Estimated by a model fitted to DFT

P6/mmm AlB2(10-12) on Cmcm NiB(010); ML-estimated r²SCAN+rVV10; separation work 2.69 J/m2
TaTe2(20-1)/ScCl3(0001); ML-estimated r²SCAN+rVV10 (remark: this method failed a lab check: work of separation); separation work 0.23 J/m2
RuO2(100)/ZnAs(010); ML-estimated r²SCAN+rVV10 (remark: this method failed a lab check: work of separation); separation work 1.52 J/m2
I4/mmm In(110) on P3221 SiO2(01-11); ML-estimated r²SCAN+rVV10 (remark: this method failed a lab check: work of separation); separation work 0.95 J/m2
P63/mmc Al5C3N(0001) on P-3m1 Er2O2Se(0001); ML-estimated r²SCAN+rVV10; separation work 1.07 J/m2
TiB(101)/Os(10-11); ML-estimated r²SCAN+rVV10; separation work 5.57 J/m2
PdGa(111)/RbLuO2(0001); ML-estimated r²SCAN+rVV10 (remark: this method failed a lab check: work of separation); separation work 0.63 J/m2
LaPb3(100)/Li2CeP2(0001); ML-estimated r²SCAN+rVV10 (remark: this method failed a lab check: work of separation); separation work 0.91 J/m2
Fm-3m Ir(111) on P63/mmc Zr(0001); ML-estimated r²SCAN+rVV10; separation work 5.89 J/m2
HfN(100)/SrIn2O4(001); ML-estimated r²SCAN+rVV10 (remark: this method failed a lab check: work of separation); separation work 2.8 J/m2
WSi2(110)/Gd3BiO3(100); ML-estimated r²SCAN+rVV10 (remark: this method failed a lab check: work of separation); separation work 2 J/m2
C(001) (diamond structure) covered by La(001); ML-estimated r²SCAN+rVV10 (remark: this method failed its lab check); ideal work of separation (W_sep) 3 J/m2
LiTa3O8(110)/ThS2(011); ML-estimated r²SCAN+rVV10; separation work 0.92 J/m2
Pd(111)/SrRuO3(100); ML-estimated r²SCAN+rVV10; separation work 2.35 J/m2
Rh2O3(010)/Sr2GeSe4(010); ML-estimated r²SCAN+rVV10; separation work 1.12 J/m2
Ni3B(001)/BeO(10-10); ML-estimated r²SCAN+rVV10 (remark: this method failed a lab check: work of separation); separation work 1.22 J/m2
MgO(001) (rock salt structure) covered by Rh(111); ML-estimated r²SCAN+rVV10 (remark: this method failed a lab check: a work of adhesion's change between two substrates); ideal work of separation (W_sep) 1.07 J/m2
YbSi2(11-21)/HfH2(101); ML-estimated r²SCAN+rVV10; separation work 1.93 J/m2
NbPd3(101)/Mg(10-10); ML-estimated r²SCAN+rVV10; separation work 3.08 J/m2
Rh(111)/CuS(0001); ML-estimated r²SCAN+rVV10; separation work 2.41 J/m2
SrUO4(01-12)/AgScO2(01-12); ML-estimated r²SCAN+rVV10; separation work 0.94 J/m2
LiGa(111)/NbRh3(110); ML-estimated r²SCAN+rVV10; separation work 3.35 J/m2
AuSn4(110)/BaZrO3(100); ML-estimated r²SCAN+rVV10 (remark: this method failed a lab check: work of separation); separation work 0.71 J/m2
CuInSe2(110)/GaGeTe(0001); ML-estimated r²SCAN+rVV10; separation work 0.21 J/m2